Rough figures, taken from calculations and perturbed at random

[approximate HSE06] HfO2 (hafnium dioxide) (space group Pca2_1), N_O-Vac_O associate (remark: a level of N_O–v_O may be missing): E_bind (energy cost of separating the pair) for N_O^{-} + Vac_O^{2-} ⇌ (N_O–Vac_O)^{3-} = -0.13 eV
[approximate HSE06] 4H-carborundum, Sc_Si-Si_C associate: E_bind (energy cost of separating the pair) for Sc_Si^{0} + Si_C^{+} ⇌ (Sc_Si–Si_C)^{+} = 0.92 eV
[approximate HSE06] GaN (gallium mononitride), Mg_Ga-Mn_Ga associate: E_bind (energy cost of separating the pair) for neutral pair from neutral constituents = 0.94 eV
[approximate HSE06] wurtzite ZnO (space group P63mc), In on Zn's site next to a vacancy of O: E_bind (energy cost of separating the pair) for neutral pair from neutral constituents = 0.71 eV
[approximate HSE06] α-quartz SiO2 (space group P3221), Al on Si's site next to interstitial F (remark: Al_Si–F_i can rearrange into a lower defect; F_i(+1) can rearrange into a lower defect; F_i can rearrange into a lower defect): E_bind (energy cost of separating the pair) for Al_Si^{0} + F_i^{+} ⇌ (Al_Si–F_i)^{+} = 0.19 eV
[approximate HSE06] h-BN (space group P63/mmc), Si on B's site next to a vacancy of N: E_bind (energy cost of separating the pair) for Si_B^{-} + Vac_N^{-} ⇌ (Si_B–Vac_N)^{2-} = 3.23 eV
[approximate HSE06] InGaZnO4 (indium gallium zinc oxide) (space group P2/m), Hf_In-O_i associate, ordered arrangement of the alloy atoms: E_bind (energy cost of separating the pair) for Fermi level in the middle of the gap = -0.08 eV
[approximate HSE06] monoclinic ZrO2 (space group P21/c), Al on Zr's site next to interstitial F (remark: Al_Zr–F_i can rearrange into a lower defect; F_i can rearrange into a lower defect): E_bind (energy cost of separating the pair) for Al_Zr^{-} + F_i^{-} ⇌ (Al_Zr–F_i)^{2-} = 0.12 eV